Surrogate-model predictions

rutile TiO₂ (P4₂/mnm), bromine–vacancy pair moving on the oxygen sublattice, charge state +3
functional: estimated r²SCAN
migration barrier: 1.85 eV